According to ML-HSE06+SOC, an AlAs/AlxGa1−xAs (x = 0.125) heterostructure, (001) orientation, at the in-plane lattice constant of InP (remark: this method failed a lab check) has a hole barrier from the first layer into the second of -0.5 eV.
At the ML-HSE06+SOC level, AlSb/Hg0.625Cd0.375S on InP(001) (remark: this method failed a lab check) shows a hole barrier from the first layer into the second of 1.2 eV.
At the ML-HSE06+SOC level, an Al0.875Ga0.125As0.75Sb0.25/Al0.625Ga0.375As0.375Sb0.625 heterostructure, (110) orientation, at the in-plane lattice constant of InP (remark: this method failed a lab check) shows a hole barrier from the first layer into the second of -0.4 eV.
According to ML-HSE06+SOC, In0.75Ga0.25As0.6875P0.3125/ZnS0.25Se0.0625Te0.6875 on AlAs(001) (remark: this method failed a lab check) has a hole barrier from the first layer into the second of 0.1 eV.
At the ML-HSE06+SOC level, an InxGa1−xN (x = 0.125)/In0.125Al0.375Ga0.5N heterostructure, (10−10) orientation, at the in-plane lattice constant of Al0.3125Ga0.6875N (remark: this method failed a lab check) shows a hole barrier from the first layer into the second of 0.3 eV.
At the ML-HSE06+SOC level, Al0.6875Ga0.3125P/AlP on Al0.5625Ga0.4375P(001) (remark: this method failed a lab check) shows a hole barrier from the first layer into the second of 0.2 eV.
At the ML-HSE06+SOC level, Zn0.125Cd0.6875Mg0.1875S/In0.9375Al0.0625As0.3125P0.6875 on InP(110) (remark: this method failed a lab check) shows a hole barrier from the first layer into the second of -1.2 eV.
At the ML-HSE06+SOC level, an InxGa1−xP (x = 0.25)/InxGa1−xP (x = 0.3125) heterostructure, (001) orientation, at the in-plane lattice constant of GaAs0.1875P0.8125 (remark: this method failed a lab check) shows a hole barrier from the first layer into the second of 0.0 eV.
At the ML-HSE06+SOC level, an AlAs1−xSbx (x = 0.9375)/GaAs1−xSbx (x = 0.9375) heterostructure, (001) orientation, at the in-plane lattice constant of AlSb (remark: this method failed a lab check) shows a hole barrier from the first layer into the second of -0.5 eV.
According to ML-HSE06+SOC, an InxGa1−xN (x = 0.25)/AlxGa1−xN (x = 0.3125) heterostructure, (0001) orientation, at the in-plane lattice constant of AlN (remark: this method failed a lab check) has a hole barrier from the first layer into the second of 0.6 eV.
At the ML-HSE06+SOC level, a GaP1−xSbx (x = 0.625)/In0.9375Ga0.0625As0.4375P0.5625 heterostructure, (110) orientation, at the in-plane lattice constant of GaAs (remark: this method failed a lab check) shows a hole barrier from the first layer into the second of 0.6 eV.
According to ML-HSE06+SOC, an In0.3125Al0.6875As0.3125P0.6875/Ge heterostructure, (110) orientation, at the in-plane lattice constant of Ge (remark: this method failed a lab check) has a hole barrier from the first layer into the second of -1.3 eV.
According to ML-HSE06+SOC, Ge/Si0.875Ge0.125 on AlP0.75Sb0.25(001) (remark: this method failed a lab check) has a hole barrier from the first layer into the second of 0.6 eV.
According to ML-HSE06+SOC, a Hg0.25Zn0.625Mg0.125Se/InxAl1−xAs (x = 0.5625) heterostructure, (110) orientation, at the in-plane lattice constant of InP (remark: this method failed a lab check) has a hole barrier from the first layer into the second of -0.6 eV.
According to ML-HSE06+SOC, a GaAs1−xSbx (x = 0.5)/MgS1−xTex (x = 0.6875) heterostructure, (110) orientation, at the in-plane lattice constant of CdTe (remark: this method failed a lab check) has a hole barrier from the first layer into the second of 1.4 eV.
According to ML-HSE06+SOC, a ZnS1−xTex (x = 0.625)/HgxMg1−xS (x = 0.375) heterostructure, (001) orientation, at the in-plane lattice constant of Zn0.5Mg0.5Se (remark: this method failed a lab check) has a hole barrier from the first layer into the second of 1.3 eV.